Surrogate-model predictions

compound & case & theory & remark & result \\
\hline
monoclinic HfO2 & interstitial Co next to interstitial H & ML-predicted HSE06 & shallow levels aren't counted & +4/+3 level, VBM-referenced 1.14 eV \\
silicon & nearest-neighbor pair of a Na_i interstitial and a Cl interstitial & ML-HSE06 & shallow levels aren't counted & transition level above valence band (+2/+1) 0.7 eV \\
α-Al2O3 & nearest-neighbour pair of one Te atom in place of a host O atom and a vacancy left by a missing Al atom & ML-estimated HSE06 & shallow levels aren't counted & +1/-1 level relative to the VBM 2.65 eV \\
hexagonal La2O3 & Ga at a site normally held by La and Ga at a site normally held by O side by side & estimated HSE06 & shallow levels aren't counted & +1/0 level relative to the VBM 3.16 eV \\